Machine-learning estimates, not calculations

{"formula": "Li(110) (Im-3m)/Lu2WO6(001) (P2/c)", "xc": "ML-predicted r²SCAN+rVV10", "remark": "this method failed a lab check: work of separation", "interface separation energy [J/m^2]": 1.9}